compound	space group	functional	predicted E_gap [eV]
InAl3S6	R3m	ML-HSE06+D3	2.60